Surrogate-model predictions

According to surrogate r2SCAN, Ru on the C site paired with a C vacancy with charge +1 in SiC (3C) has a hopping barrier for long-range diffusion of 5.32 eV.